Estimates for ideal, clean interfaces

With ML-estimated r²SCAN+rVV10, we obtain for Immm V3B4(001) on Fm-3m TiN(100) an interfacial work of separation of 5.89 J/m².